Estimates, from a fitted model

# ML-estimated elastic constant C12 [GPa]; ML-estimated elastic modulus [GPa]; ML-estimated Debye θ [kelvin]
Se3Zr2 35.3 96 275
GdBrO4 32.8 70 292
strontium bromate (Sr(BrO$_3$)$_2$) 22.7 41.7 257
Ba$_{1.724}$H$_{2.447}$Cl$_{0.9}$F$_{0.1}$ 20.5 47.7 246
Dy0.2Y0.8 27.1 60 214
LiTmS$_2$ 32.0 83 315
GdCoGe 40.1 135 307
Re1 S3 Tl2 16.3 27.8 134